In place of calculations or measurements, all entries below give a machine-learned model's estimate of what the named method would yield. Some random noise has been added.

Density functional theory with ML-predicted r2SCAN+rVV10 puts the relaxed separation energy per unit area for Mo(110) deposited over a sheet density of 5.3e14 F atoms per cm² on polar orthorhombic hafnia-type HfO2(100) (remark: this method failed a lab check: a work of adhesion's change between two substrates) at 2.26 J/m2.
According to ML-predicted r2SCAN, the relaxed separation energy per unit area for CoAl(110) in contact with V-ended aluminium diboride-type VB2(0001) across an interface containing a sheet density of 8.3e14 B atoms per cm² (remark: not checked against measurements) equals 4.3 J/m2.
Going by ML-predicted r2SCAN, the segregation energy (minimum dopant energy over interface sites minus its energy within the semiconductor) for an interstitial Al atom located at the Ge(001)/PdSi boundary (remark: an idealized interface) should be -3.8 eV.
The ML-predicted HSE06 number for the interstitial trapping energy (energy before capture minus energy after, neutral charge states throughout) of one Mo atom in an interstitial position bound to a monovacancy with four S substituted in its first shell in Si is 0.4 eV.
As for interstitial Zn added to the Zn4V complex in germanium, the interstitial trapping energy (energy before capture minus energy after, neutral charge states throughout) with ML-predicted HSE06 comes out at 2.9 eV.
For Se at a site normally held by Si placed at the W5Si3-on-Si(111) interface (remark: an idealized interface), the ML-predicted r2SCAN bulk-to-interface transfer energy (dopant energy at the best interface site minus that in the semiconductor) is about -1.82 eV.
Density functional theory with ML-predicted HSE06 puts the complex binding energy (sum of the two neutral formation energies minus that of the neutral pair) for the nearest-neighbour pair of the Pd interstitial and one Mn atom in place of a host Si atom in silicon at 2.06 eV.
For Bi on the Sb sublattice immediately neighbouring a single Ta atom replacing Ga in zinc-blende GaSb, we find the ML-predicted HSE06 pair stabilization energy (energy saved by combining two neutral defects into a neutral complex) to be about 0.58 eV.
Note on the Ba_Ge substitutional defect in the first coordination shell of one Pt atom in place of a host Ge atom in germanium: binding energy (neutral pair relative to its separate neutral parts, positive if bound) with ML-predicted HSE06 is about 1.1 eV.
In ML-predicted r2SCAN, the energy of segregation (dopant at the optimal interface site minus dopant in the semiconductor) associated with the Sb_Ge substitutional defect at the boundary between Ge(001) and a film of ErSi (remark: an idealized interface) is -0.9 eV.
Checked the ML-predicted HSE06 binding energy (neutral pair relative to its separate neutral parts, positive if bound) for SiGe containing the Si vacancy and Ba at a site normally held by Si as nearest neighbours and got about 2.8 eV.
At the ML-predicted HSE06 level, the total binding energy (fully separated minus clustered, neutral charge states throughout) for the vacancy-centred S2BeV cluster in Si is about 7.3 eV.
For the Cr(110)/rock salt-type KCl(110) junction incorporating Mn at an areal density of 5.5 nm^-2 (remark: not checked against measurements), the ML-predicted r2SCAN relaxed separation work (lower of the values for leaving the impurity on the film or on the substrate) is 0.4 J/m².
Using ML-predicted r2SCAN, we find that the bulk-to-interface transfer energy (dopant energy at the best interface site minus that in the semiconductor) for interstitial Co at the interface that Si(111) forms with VN (rock salt) (remark: an idealized interface) is -0.2 eV.
With the ML-predicted HSE06 functional, the interstitial trapping energy for a vacancy decorated with one As on adjacent substitutional sites in silicon after capturing an interstitial Ag atom (remark: all defects neutral) works out to 4.3 eV.
